# Predictions of a model fitted to DFT for real and hypothetical materials (not simulated directly)

Crystal  Space group  Case  Method  Remark  Result
Sr2MnZn6Se5S4 (221) surface  No. 131  from the bulk band edges  ML-r²SCAN+rVV10  -  ionisation energy 5.4 eV
Ba7Hf(BO3)6  No. 12  B vacancy  ML-r²SCAN with HSE06 band edges  further charges may be stable  (0/−1) defect level above the top of the valence band 2.2 eV
Ba5Sb2  No. 15  -  ML-r²SCAN  -  estimated electronic band gap 0.0 eV
Ag(001) in contact with ScN(001)  -  -  ML-r²SCAN+rVV10 with HSE06 band edges  -  Schottky barrier Φn -0.1 eV